Neural-network predictions for materials that may not exist (not simulated directly):

amorphous silver-selenium-sulfur (28 at.% Ag, 31 at.% Se and 41 at.% S) by ML-r2SCAN+rVV10 (remark: a learned potential made the glass) → mass per unit volume 5.0 g cm⁻³